Surrogate-model predictions

Calculations on C on Al's site next to Sn on Al's site in wurtzite AlN (P63mc) with ML-predicted hybrid DFT (HSE06) (remark: shallow levels aren't counted) yield a transition level (3-/4-) above E<sub>v</sub> of 5.23 eV.